# Surrogate-model predictions for known or invented materials

β-Al0.5Ga1.5O3/β-Al0.75In0.25GaO3 heterojunction, pseudomorphic on β-Al1.5Ga0.5O3(001)
functional: an ML model of a dielectric-dependent hybrid + spin-orbit coupling
remark: this method failed a lab check
valence-band offset (β-Al0.5Ga1.5O3 minus β-Al0.75In0.25GaO3): -0.03 eV

(100)-oriented CdSnAs2 surface (P-4m2)
functional: ML-DFT (r2SCAN)
work function φ: 4.78 eV

Ba3Ca3Si4Sn2O18 (Amm2)
functional: ML-DFT (r2SCAN)
static dielectric constant κ: 11.5

UMoO6 (Pmn2_1)
functional: ML-DFT (r2SCAN)
high-frequency dielectric constant ε_∞ (r2SCAN): 4.04

Ba2Nb6O15(SO3)2 (C2/m)
functional: ML-hybrid DFT (HSE06)
ε_∞: 4.14

I41/amd Sn(110) on Fm-3m PbS(110)
functional: ML-r2SCAN+rVV10
remark: this method failed a lab check
ideal work of separation (W_sep): 0.68 J/m2

orthorhombic Ag2O3(010)/TiO2(112) (I4_1/amd) heterojunction
functional: ML-r2SCAN+rVV10 with HSE06 band edges
valence-band offset (Ag2O3 minus TiO2): 0.25 eV

Sc2CoCSb (P4/mmm)
functional: ML-DFT (r2SCAN)
unscreened plasma frequency: 3.11 eV

Hg2CdTe3 (Cmc2_1)
functional: ML-r2SCAN+rVV10
conduction-band effective mass: 0.050 m_e

BeP2O6 (C2/c)
functional: ML-r2SCAN+U
ε_∞: 2.50

rhombohedral TlSbTe2(0001)/trigonal CaMg2As2(0001) heterojunction
functional: ML-r2SCAN+rVV10 with HSE06 band edges
valence-band offset (TlSbTe2 minus CaMg2As2): 0.02 eV

C12H28Ga6NiTe6 (P-1)
functional: ML-r2SCAN+rVV10
estimated band-gap energy: 1.18 eV

a-Si18.5Y17.8O63.7
functional: ML-r2SCAN with HSE06's shift
remark: a learned potential made the glass; this method failed a lab check
estimated Tauc gap energy E_T: 6.30 eV

In0.5Al0.1875Ga0.3125As/GaSb on InAs(001)
functional: ML-HSE06 + spin-orbit coupling
remark: this method failed a lab check
valence-band offset (In0.5Al0.1875Ga0.3125As minus GaSb): -0.55 eV

a-Si30.5Ca4.7B3.9O39.6N21.3
functional: ML-r2SCAN+rVV10
remark: a learned potential made the glass
Young's modulus: 106 GPa

Cu4Mo3Fe (Pmmm)
functional: ML-DFT (r2SCAN)
compression modulus: 195 GPa

Zn0.875Mg0.125Se/In0.25Al0.6875Ga0.0625As0.875P0.125 heterojunction, pseudomorphic on GaAs0.5Sb0.5(001)
functional: ML-HSE06 + spin-orbit coupling
remark: this method failed a lab check
valence-band offset (Zn0.875Mg0.125Se minus In0.25Al0.6875Ga0.0625As0.875P0.125): -0.62 eV

Fe2MnGe (F-43m), Mn and Fe on each other's sites, charge: 0
functional: ML-DFT (r2SCAN)
E_f (close antisite pair): -0.16 eV

CaGe(BO3)2 (R-3), vacant O site
functional: ML-hybrid DFT (HSE06)
remark: further charges may be stable
charge-state transition level (0/-) referenced to the VBM: 5.68 eV

Sr5Ir (Pnma), neutral vacant Sr site, under strontium-rich conditions
functional: ML-DFT (r2SCAN)
formation enthalpy: 1.16 eV

(001)-oriented KAs3O8 surface (P2_1/m)
functional: ML-r2SCAN+rVV10
surface energy γ: 0.34 J/m2

a-HfSiO4/largely disordered Pb interface, with 7 interfacial O atoms per nm²
functional: ML-DFT (r2SCAN)
remark: a learned potential made the glass; this method failed a lab check
Φ_m,eff: 4.85 eV

Y2AuGe (Amm2)
functional: ML-DFT (r2SCAN)
estimated band-gap energy: 0.00 eV

Li16Cu3Ag4PtSb8 (P-4m2), (001) surface
functional: ML-r2SCAN+rVV10
surface energy γ: 0.80 J/m2